ML estimates for real and hypothetical materials (not simulated directly).

ML-r2SCAN meta-GGA run on barium pyroborate (P21/c) (remark: without LO-TO splitting) finished: highest Γ-point phonon frequency = 1421 1/cm